Surrogate-model predictions

{"formula": "Pm-3m CuAu3(111) on P63/mmc Ti(0001)", "xc": "surrogate r2SCAN+rVV10", "interfacial work of separation [J/m^2]": 4.4}
{"formula": "strontium (111) coating on potassium magnesium fluoride (110) (cubic perovskite type)", "xc": "surrogate r2SCAN+rVV10", "remark": "this method failed a lab check: a work of adhesion's change between two substrates", "interfacial work of separation [J/m^2]": 0.5}
{"formula": "nickel germanide (101) grown on Sb2TeSe2 (0001)", "xc": "surrogate r2SCAN+rVV10", "remark": "this method failed a lab check: work of separation", "interfacial work of separation [J/m^2]": 1}
{"formula": "AuSn4 (001) grown on hexagonal boron nitride (0001)", "xc": "surrogate r2SCAN+rVV10", "remark": "this method failed a lab check: work of separation", "interfacial work of separation [J/m^2]": 0.3}